{"formula": "orthorhombic YCuS2 (100)/monoclinic TaON (100) interface, coincidence cell 2", "xc": "ML-r²SCAN+rVV10 with HSE06 band edges", "valence offset (film less substrate) [eV]": 1.67}
{"formula": "tetragonal ZnGa2Te4 (001)/orthorhombic Y3TaO7 (010) interface", "xc": "ML-r²SCAN+rVV10 with HSE06 band edges", "valence offset (film less substrate) [eV]": 2.46}
{"formula": "cubic CdSe (100)/cubic AlSb (110) interface", "xc": "ML-r²SCAN+rVV10 with HSE06 band edges", "valence offset (film less substrate) [eV]": -0.99}
{"formula": "tetragonal AgAlS2 (101)/orthorhombic TlI (001) interface", "xc": "ML-r²SCAN+rVV10 with HSE06 band edges", "valence offset (film less substrate) [eV]": -0.13}
{"formula": "orthorhombic AlGaN2 (100) [wurtzite (11-20)]/rhombohedral RbLaO2 (10-14) interface, coincidence cell 2", "xc": "ML-r²SCAN+rVV10 with HSE06 band edges", "valence offset (film less substrate) [eV]": 1.36}
{"formula": "C2/m As2Te3(201) on Pnma BaCeO3(010)", "xc": "ML-r²SCAN+rVV10 with HSE06 band edges", "valence offset (film less substrate) [eV]": 1.00}
{"formula": "orthorhombic CaMnO3 (010)/trigonal SiO2 (10-10) interface", "xc": "ML-r²SCAN+rVV10 with HSE06 band edges", "valence offset (film less substrate) [eV]": 1.18}
{"formula": "I4/mcm BaTe2(112) on P63/mmc MoSe2(0001)", "xc": "ML-r²SCAN+rVV10 with HSE06 band edges", "valence offset (film less substrate) [eV]": 1.02}
{"formula": "P4/nbm BaAl2Te4(100) on P4/nmm ThOS(001)", "xc": "ML-r²SCAN+rVV10 with HSE06 band edges", "valence offset (film less substrate) [eV]": 0.81}
{"formula": "cubic Cu3TaTe4 (110)/rhombohedral KTbS2 (10-14) interface", "xc": "ML-r²SCAN+rVV10 with HSE06 band edges", "remark": "4f levels left out", "valence offset (film less substrate) [eV]": 1.32}
{"formula": "hexagonal CaAgP (10-10)/monoclinic AlNbO4 (110) interface", "xc": "ML-r²SCAN+rVV10 with HSE06 band edges", "valence offset (film less substrate) [eV]": 4.49}
{"formula": "monoclinic InNbO4 (010)/tetragonal NiF2 (110) interface", "xc": "ML-r²SCAN+rVV10 with HSE06 band edges", "valence offset (film less substrate) [eV]": 0.21}